{"formula": "F₅FeNa₂", "sg": "C2/c", "xc": "ML-r2SCAN+U", "ωLO,max at Γ [1/cm]": 600}
{"formula": "SmCo2Ge2", "sg": "P4/nmm", "xc": "ML-r²SCAN", "ρ × λ (worst axis) [×10⁻¹⁶ Ω m²]": 38}
{"formula": "Cu₇S₆Sc₆Te₄", "sg": "P3̄m1", "xc": "ML-r2SCAN+rVV10", "C12 [GPa]": 53}
{"formula": "Ga₃Ge₂PdSc₃", "sg": "P6̄2m", "xc": "ML-r²SCAN", "ε2 at 1 eV excluding the intraband (Drude) term": 22}
{"formula": "ordered Hg₀.₂₅Zn₀.₇₅Se", "sg": "I23", "case": "T = 300 K", "xc": "ML-r2SCAN+rVV10", "median vg of heat-carrying phonons [km/s]": 1.7}
{"formula": "Cs₂F₁₂NaRh₃", "sg": "R3̄m", "xc": "ML-r²SCAN", "effective mass of holes in the c direction [m_e]": 26}
{"formula": "Ag₄HfSc", "sg": "P4/mmm", "xc": "ML-r²SCAN", "hydrostatic bulk modulus [GPa]": 115}
{"formula": "SmCuW2O8", "sg": "P-1", "xc": "ML-r²SCAN", "electron DOS mass mde [m_e]": 3}
{"formula": "F₆KTlZn", "sg": "P3̄1c", "xc": "ML-r²SCAN", "cohesive energy with SOC [eV/atom]": 3.4}
{"formula": "Mn5V5Mo2Rh12", "sg": "P4/mmm", "xc": "ML-r²SCAN", "DOS at EF [per eV per atom]": 0.8}
{"formula": "Br₃ClPu", "sg": "P4₂2₁2", "xc": "ML-r2SCAN+rVV10 shifted to the HSE06 gap", "refractive index extrapolated to infinite wavelength": 2.1}
{"formula": "Fe2GePd", "sg": "P4/mmm", "xc": "ML-r²SCAN", "Fermi-level spin polarization [%]": -40}
{"formula": "CaGaNO", "sg": "Pca2₁", "xc": "ML-r²SCAN", "largest longitudinal piezoelectric charge coefficient [pC/N]": 11}
{"formula": "AuLaY₂", "sg": "Pnma", "xc": "ML-r²SCAN", "magnetization M [Bohr magnetons per atom]": 0.08}
{"formula": "MgGaBi", "sg": "F-43m", "xc": "ML-r²SCAN", "mean ε2 over 800–2500 nm (interband only, no Drude term)": 67}
{"formula": "CuTiZr₄", "sg": "P4/mmm", "xc": "ML-r²SCAN", "reflectivity for light of wavelength 633 nm [%]": 61}